amorphous B20K12.9Si7.6Sr4O55.6 / ML-r2SCAN with HSE06's shift (remark: a learned potential made the glass; this method failed a lab check) / estimated Tauc band gap: 6.29 eV